Estimated by a model fitted to DFT

1. PrPt2(111) [Fd-3m] deposited on Si(100) [Fd-3m]: ML-estimated r2SCAN+rVV10 (remark: this method failed a lab check: work of separation) W_sep 3.26 J m⁻²
2. YPt2(110) [Fd-3m] deposited on GdAlO3(001) [Pnma]: ML-estimated r2SCAN+rVV10 (remark: this method failed a lab check: work of separation) W_sep 2.24 J m⁻²
3. HfMo2(111) [Fd-3m] deposited on SiC2N4(111) [Pn-3m]: ML-estimated r2SCAN+rVV10 (remark: this method failed a lab check: work of separation) W_sep 2.29 J m⁻²
4. AgMg(110) on Si3N4(0001) (β-silicon nitride structure): ML-estimated r2SCAN+rVV10 (remark: this method failed its lab check) W_sep 1.72 J m⁻²